| Formula | Theory | Remark | Work of separation [J/m2] |
|---|---|---|---|
| orthorhombic BiVO<sub>4</sub>(010) covered by CaF<sub>2</sub>(110) | ML-r2SCAN+rVV10 | this method failed a lab check | 0.6 |
| R-3m CuAlO2(01-12) on I-42d CuInSe2(110) | ML-r2SCAN+rVV10 | this method failed a lab check | 0.6 |
| PbTe(100) covered by RuO<sub>2</sub>(100) | ML-r2SCAN+rVV10 | this method failed a lab check | 0.7 |
| Ba<sub>3</sub>P<sub>2</sub>O<sub>8</sub>(01-15) covered by MgI<sub>2</sub>(0001), fit 2 | ML-r2SCAN+rVV10 | this method failed a lab check | 0.2 |
| HfN(100) covered by Cr<sub>2</sub>AlC(0001) | ML-r2SCAN+rVV10 | this method failed a lab check | 3.2 |
| cubic BN(100) covered by LiPb(01-12) | ML-r2SCAN+rVV10 | this method failed a lab check | 1.7 |
| SrBi<sub>2</sub>O<sub>4</sub>(100) covered by SrRuO<sub>3</sub>(100) | ML-r2SCAN+rVV10 | this method failed a lab check | 0.7 |
| Pmn21 Cu2HgSiS4(110) on Pm-3m Ti3AlC(111) | ML-r2SCAN+rVV10 | this method failed a lab check | 2.5 |
| CaMoO<sub>4</sub>(101) covered by VNi<sub>3</sub>(001) | ML-r2SCAN+rVV10 | this method failed a lab check | 1.5 |
| CaMg<sub>2</sub>Sb<sub>2</sub>(0001) covered by VN(100) | ML-r2SCAN+rVV10 | this method failed a lab check | 0.9 |
| C2/c ZnSiO3(100) on F-43m Li2AgSb(110) | ML-r2SCAN+rVV10 | this method failed a lab check | 1.5 |
| Bi<sub>2</sub>TeO<sub>6</sub>(010) covered by CaS(100) | ML-r2SCAN+rVV10 | this method failed a lab check | 1.3 |